# Learned estimates of DFT results for real and hypothetical materials (not first-principles results)

## amorphous Si96Sr4 oxide
ML-r2SCAN meta-GGA results
remark: a learned potential made the glass
formation energy: -2.94 eV atom⁻¹

## amorphous Si51Sr49 oxynitride with 9% N
ML-r2SCAN meta-GGA results
remark: a learned potential made the glass
formation energy: -2.98 eV atom⁻¹

## a-Si0.48La0.44Al0.08O1.74
ML-r2SCAN meta-GGA results
remark: a learned potential made the glass
formation energy: -3.34 eV atom⁻¹

## amorphous silicon magnesium titanium oxynitride (Mg/(Si+Mg+Ti) = 0.39, Ti/(Si+Mg+Ti) = 0.05, N/(N+O) = 0.09)
ML-r2SCAN meta-GGA results
remark: a learned potential made the glass
formation energy: -2.75 eV atom⁻¹

## a-Al0.38Mg0.33Si0.29O1.48
ML-r2SCAN meta-GGA results
remark: a learned potential made the glass
formation energy: -3.00 eV atom⁻¹

## amorphous Mg36Si31Al29Ta4 oxide
ML-r2SCAN meta-GGA results
remark: a learned potential made the glass
formation energy: -2.98 eV atom⁻¹

## amorphous silicon tantalum oxynitride (Ta/(Si+Ta) = 0.35, N/(N+O) = 0.19)
ML-r2SCAN meta-GGA results
remark: a learned potential made the glass
formation energy: -2.49 eV atom⁻¹

## a-Si0.65Ta0.26Sc0.09O2.085
ML-r2SCAN meta-GGA results
remark: a learned potential made the glass
formation energy: -2.98 eV atom⁻¹